Approximate values: calculated results with some random noise added.

Approximate DFT-HSE06 | a copper monovacancy next to an oxygen monovacancy in cuprite (dicopper oxide) (remark: the host may rearrange around v_Cu(0)) | binding energy (energy cost of separating the pair) for neutral pair from neutral constituents | about 0.19 eV
System: vacancy-mediated carbon diffusion on the oxygen sublattice in hafnium dioxide (HfO₂) (Pca2₁, polar orthorhombic, -2 charge state); functional: approximate DFT-r2SCAN; diffusion barrier in the (1 0 0) plane (upper limit): 2.8 eV.
The short answer is that the approximate DFT-HSE06 migration barrier within the (0 0 1) plane for diffusion of interstitial silicon in beryllia (BeO) (P6₃mc, wurtzite, +4 charge state) (remark: In r2SCAN another form that isn't compact lies up to 0.5 eV below the one that the barrier counts from) is 2.19 eV.
The predicted n-type SBH for Ti3Cu4 on GaP(001) (remark: this method failed its lab check), using approximate r2SCAN with HSE06 band edges, is 1.09 eV.
The predicted conduction band offset (Al₀.₇₅Ga₀.₂₅As₀.₆₈₇₅P₀.₃₁₂₅ relative to GaAs) for GaAs/Al0.75Ga0.25As0.6875P0.3125 on GaAs(001), using approximate HSE06+SOC, is about 0.13 eV.
Checked the approximate DFT-r2SCAN E(Si site, 3rd atomic layer of Si) − E(main interface site) for substitutional C on Ge or Si sites at the Si₀.₇₅Ge₀.₂₅/Si(001) interface (impurity sheet density 1.69×10¹⁴ cm⁻²) (remark: the alloy is an ordered stand-in) and got 0.0 eV.
Note that the approximate DFT-HSE06 trap depth Ec − Et (+3/+2) for substitutional boron on the carbon site next to a carbon interstitial in 4H-silicon carbide (remark: B_C–C_i(+3) has rearranged away from the named sites; B_C–C_i(+2) has rearranged away from the named sites) is 1.89 eV.
For a system consisting of substitutional fluorine on the oxygen site next to substitutional silicon on the zinc site in wurtzite zinc(II) oxide (P6₃mc), the approximate PBE0 binding energy (energy cost of separating the pair) for (F(O)–Si(Zn))⁺³ from F(O)⁺¹ + Si(Zn)⁺² is -1.20 eV.
System: the V (110)/La₂O₃ (0001) interface; functional: approximate r2SCAN+rVV10 with HSE06 band edges; n-type SBH: 1.4 eV.
In this work, the binding energy (energy cost of separating the pair) for (Ga(Si)–Sn(Si))⁰ from Ga(Si)⁰ + Sn(Si)⁰ for substitutional gallium on the silicon site next to substitutional tin on the silicon site in quartz (silicon dioxide) (P3₂21) at the approximate DFT-r2SCAN level is 0.25 eV.
The approximate r2SCAN with HSE06 band edges prediction for the p-type SBH of TiRh₃ in contact with 6H-SiC (0001) (remark: this method failed its lab check) is 2.1 eV.
Approximate r2SCAN+rVV10 with HSE06 band edges puts the valence band offset (BaTiO₃ relative to Ca₂PI) for rhombohedral BaTiO₃ (112̄0) on Ca₂PI (101̄4) at about -2.67 eV.
Question: For Cu migration by the vacancy mechanism in ZnTe (F-43m, zinc-blende, on Zn's site, paired with a vacancy of Zn, charge -2, unpaired electrons: 1) (remark: At the lowest form or the saddle a carrier is only weakly bound, and spreads over much of the supercell), what is the highest transition state energy for dopant hopping in approximate DFT-r2SCAN? Answer: 0.9 eV.
The approximate HSE06+SOC prediction for the conduction band offset (In₀.₆₂₅Ga₀.₃₇₅P relative to Ge) of the Ge/InGaP (In content 62.5%) heterojunction, (110) orientation, at the in-plane lattice constant of Ge (remark: this method failed a lab check: barrier for electrons) is 0.0 eV.
Estimated valence band offset (Zn₀.₅₆₂₅Cd₀.₄₃₇₅S₀.₅₆₂₅Te₀.₄₃₇₅ relative to Hg₀.₁₈₇₅Cd₀.₈₁₂₅S) for the Zn₀.₅₆₂₅Cd₀.₄₃₇₅S₀.₅₆₂₅Te₀.₄₃₇₅/HgCdS (Hg content 18.75%) heterojunction, (110) orientation, at the in-plane lattice constant of InP (approximate HSE06+SOC): about 0.6 eV.
In the case of the Al₀.₅₆₂₅Ga₀.₄₃₇₅As₀.₇₅P₀.₂₅/Al₀.₆₈₇₅Ga₀.₃₁₂₅As₀.₅₆₂₅P₀.₄₃₇₅ heterojunction, (001) orientation, at the in-plane lattice constant of AlAs₀.₈₇₅P₀.₁₂₅, the valence band offset (Al₀.₅₆₂₅Ga₀.₄₃₇₅As₀.₇₅P₀.₂₅ relative to Al₀.₆₈₇₅Ga₀.₃₁₂₅As₀.₅₆₂₅P₀.₄₃₇₅) from approximate HSE06+SOC is about 0.25 eV.
Note on substitutional silver on the cadmium site next to substitutional chlorine on the tellurium site in zinc-blende cadmium telluride: lowest total energy found for defects 5.44 Å apart minus that of the nearest pair in the 0 charge state with approximate DFT-r2SCAN is about 0.13 eV.
Modelling C migration by the interstitial mechanism in BN (P63/mmc, hexagonal, charge 0, unpaired electrons: 2) with approximate DFT-r2SCAN, one finds that the upper limit on E_mig for 3D diffusion is about 2.58 eV.
